Compound & Method & Remark & Result \\
\hline
tantalum silicon scandium aluminum oxynitride glass (Si/(Ta+Si+Sc+Al) = 0.25, Sc/(Ta+Si+Sc+Al) = 0.19, Al/(Ta+Si+Sc+Al) = 0.09, N/(N+O) = 0.23) & ML-HSE & a learned potential made the glass & estimated gap with tail states 3.76 eV \\
Te0.4Ta0.34Ge0.12As0.07Se0.07 glass & ML-HSE & a learned potential made the glass & estimated Eg (without band tails) 1.93 eV \\
Te0.73As0.15Ge0.12 glass & ML-HSE & a learned potential made the glass & estimated Eg (without band tails) 1.28 eV \\
As0.72Te0.25Ge0.03 glass & ML-HSE & a learned potential made the glass & estimated Eg (without band tails) 1.47 eV \\
silicon lanthanum oxynitride glass (La/(Si+La) = 0.44, N/(N+O) = 0.18) & ML-HSE & a learned potential made the glass & estimated gap with tail states 4.62 eV \\
Al0.69Ti0.14Si0.12Sc0.05O1.63 glass & ML-HSE & a learned potential made the glass & estimated gap with tail states 4.54 eV \\
amorphous Ta95Y5 oxide & ML-HSE & a learned potential made the glass & estimated gap with tail states 4.51 eV \\
Te0.6Se0.2Si0.17Ge0.03 glass & ML-HSE & a learned potential made the glass & estimated Eg (without band tails) 1.61 eV \\
amorphous Sb oxynitride with 35% N & ML-HSE & a learned potential made the glass & estimated gap with tail states 2.50 eV \\
Si0.64Mg0.36O1.64 glass & ML-HSE & a learned potential made the glass & estimated gap with tail states 5.49 eV \\
amorphous Si57Mg31Ta6La6 oxide & ML-r²SCAN & a learned potential made the glass & estimated gap with tail states 4.24 eV \\
Se0.47Sb0.38As0.15 glass & ML-HSE & a learned potential made the glass & estimated Eg (without band tails) 1.68 eV \\
amorphous Ge15Sb10S57Te18 & ML-r²SCAN+D3 & a learned potential made the glass & estimated Eg (without band tails) 1.62 eV \\
Se0.76Te0.11As0.08Si0.05 glass & ML-r²SCAN+D3 & a learned potential made the glass & estimated Eg (without band tails) 1.46 eV \\
Se0.73Ge0.16P0.11 glass & ML-HSE & a learned potential made the glass & estimated Eg (without band tails) 2.30 eV \\
Ti0.39Si0.34La0.18Al0.09O1.86 glass & ML-r²SCAN & a learned potential made the glass & estimated gap with tail states 3.25 eV \\
As0.46S0.27Ge0.22Se0.05 glass & ML-HSE & a learned potential made the glass & estimated Eg (without band tails) 1.91 eV \\
Sr0.34Al0.27Si0.24Y0.15O1.45 glass & ML-HSE & a learned potential made the glass & estimated gap with tail states 5.17 eV \\
S0.72As0.15Ge0.13 glass & ML-r²SCAN+D3 & a learned potential made the glass & estimated Eg (without band tails) 2.35 eV \\
Te0.33Se0.3As0.21Si0.12Ge0.04 glass & ML-HSE & a learned potential made the glass & estimated Eg (without band tails) 1.82 eV \\
Se0.39Ge0.28As0.11Si0.11S0.11 glass & ML-r²SCAN+D3 & a learned potential made the glass & estimated Eg (without band tails) 1.64 eV \\
lanthanum silicon yttrium oxynitride glass (Si/(La+Si+Y) = 0.4, Y/(La+Si+Y) = 0.12, N/(N+O) = 0.4) & ML-HSE & a learned potential made the glass & estimated gap with tail states 3.81 eV \\
silicon yttrium tantalum oxynitride glass (Y/(Si+Y+Ta) = 0.31, Ta/(Si+Y+Ta) = 0.14, N/(N+O) = 0.12) & ML-HSE & a learned potential made the glass & estimated gap with tail states 4.50 eV \\
Sb0.36S0.27Ge0.25Te0.12 glass & ML-r²SCAN+D3 & a learned potential made the glass & estimated Eg (without band tails) 1.15 eV \\
silicon tantalum aluminum yttrium oxynitride glass (Ta/(Si+Ta+Al+Y) = 0.31, Al/(Si+Ta+Al+Y) = 0.25, Y/(Si+Ta+Al+Y) = 0.08, N/(N+O) = 0.17) & ML-r²SCAN & a learned potential made the glass & estimated gap with tail states 3.04 eV \\
S0.58Si0.33Sb0.09 glass & ML-HSE & a learned potential made the glass & estimated Eg (without band tails) 3.03 eV \\
As0.56S0.31Ge0.13 glass & ML-HSE & a learned potential made the glass & estimated Eg (without band tails) 1.98 eV \\
Se0.54Sb0.23Fe0.13Si0.1 glass & ML-r²SCAN+D3 & a learned potential made the glass & estimated Eg (without band tails) 1.57 eV \\
Si0.85La0.09Sc0.06O1.93 glass & ML-HSE & a learned potential made the glass & estimated gap with tail states 5.92 eV \\
Te0.7Ge0.16Si0.14 glass & ML-r²SCAN+D3 & a learned potential made the glass & estimated Eg (without band tails) 1.04 eV \\
amorphous Ge12Si5As4Se79 & ML-HSE & a learned potential made the glass & estimated Eg (without band tails) 2.39 eV \\
Si0.52Mg0.48O1.52 glass & ML-HSE & a learned potential made the glass & estimated gap with tail states 5.39 eV \\